Learned estimates of DFT results for materials that may not exist:

We ran ML-r2SCAN on tetragonal Hf2AuSi in I4/mcm, tetragonal and found that its real permittivity ε′ at 633 nm is 1.
We ran ML-r2SCAN on orthorhombic Ba2ZnIn3Zr4 in Ibam, orthorhombic and found that its real permittivity ε′ at 633 nm is 1.
When Hf12Zr3Co3Re4As4 in R-3m is calculated with ML-r2SCAN, the real permittivity ε′ at 633 nm is 5.
We ran ML-r2SCAN on BiSc4Sb2S in P-6m2 and found that its real permittivity ε′ at 633 nm is 7.
When rhombohedral Zr2Au3Ga in R3m, rhombohedral is calculated with ML-r2SCAN, the real permittivity ε′ at 633 nm is 1.
We ran ML-r2SCAN on tetragonal CaAl4Ni4SnAu in P-42m, tetragonal and found that its real permittivity ε′ at 633 nm is -5.
When orthorhombic Sc2CuSi3 in Fmmm, orthorhombic is calculated with ML-r2SCAN, the real permittivity ε′ at 633 nm is 4.
When Ba6Ti12Sn6N17 in Im-3m is calculated with ML-r2SCAN, the real permittivity ε′ at 633 nm is 4.
We ran ML-r2SCAN on hexagonal VGa2Si6Pt12Au6 in P-6m2, hexagonal and found that its real permittivity ε′ at 633 nm is 1.
We ran ML-r2SCAN on Rb6Ga2FrF in Fm-3m and found that its real permittivity ε′ at 633 nm is -1.
When monoclinic Sr5La14Al7Zn13 in C2/c, monoclinic is calculated with ML-r2SCAN, the real permittivity ε′ at 633 nm is -5.
We ran ML-r2SCAN on orthorhombic Pt2PdAl in Imm2, orthorhombic and found that its real permittivity ε′ at 633 nm is -6.
When hexagonal Y3RuIn3Si2 in P-62m, hexagonal is calculated with ML-r2SCAN, the real permittivity ε′ at 633 nm is 12.
When monoclinic Ag5Al7 in C2/m, monoclinic is calculated with ML-r2SCAN, the real permittivity ε′ at 633 nm is -25.
We ran ML-r2SCAN on tetragonal CaRu2Ge2 in I4/mmm, tetragonal and found that its real permittivity ε′ at 633 nm is 4.
We ran ML-r2SCAN on Si2Co3Cu5 in Ibam and found that its real permittivity ε′ at 633 nm is -4.